formula; symmetry; method; phonon contribution to the Helmholtz free energy (T = 200 K) [meV per atom]
Ge10Se3; Im-3, No. 204; ML-r²SCAN+rVV10; 6.7